{"compound": "CrZrF6", "space_group": "R-3", "system": "at 300 K", "method": "ML-r2SCAN+U", "percentage contribution of tunneling to thermal conductivity": 18.5}
{"compound": "BaOsCl₆", "space_group": "Imm2, #44", "method": "ML-r2SCAN+rVV10 shifted to the HSE06 gap", "refractive index at a wavelength of 589 nm": 2.16}